Learned estimates of DFT results for real and hypothetical materials (not first-principles results):

Nb₄N₅ contact to diamond(110) by ML-r2SCAN with HSE06 band edges (remark: this method failed a lab check) → n-type Schottky barrier height 4.21 eV
Y₅Si₃ contact to AlGaAs₂(110) by ML-r2SCAN with HSE06 band edges (remark: this method failed a lab check) → n-type Schottky barrier height 0.66 eV